MnO₂ (110) covered by W₂C (010) | ML-r2SCAN+rVV10 (remark: this method failed a lab check) | work of separation W_sep: 3.92 J/m²
P4/nmm WO3(001) on Cmce Ta3I7(001) | ML-r2SCAN+rVV10 (remark: this method failed a lab check) | work of separation W_sep: 0.17 J/m²
MgO (100) covered by Nb₃Se₄ (101̄0) | ML-r2SCAN+rVV10 (remark: this method failed a lab check) | work of separation W_sep: 0.80 J/m²
rhombohedral Al₂O₃ (0001) covered by P₂O₅ (100) | ML-r2SCAN+rVV10 (remark: this method failed a lab check) | work of separation W_sep: 0.33 J/m²
MoSe₂ (0001) covered by SrZn₂P₂ (101̄1) | ML-r2SCAN+rVV10 (remark: this method failed a lab check) | work of separation W_sep: 0.42 J/m²
Au (111) covered by Ba₄As₂O (001) | ML-r2SCAN+rVV10 (remark: this method failed a lab check) | work of separation W_sep: 1.30 J/m²
CdF₂ (111) covered by Ta (100) | ML-r2SCAN+rVV10 (remark: this method failed a lab check) | work of separation W_sep: 1.93 J/m²
P63/mmc Nb4AlC3(0001) on P4/nmm Bi2OS2(001) | ML-r2SCAN+rVV10 (remark: this method failed a lab check) | work of separation W_sep: 2.94 J/m²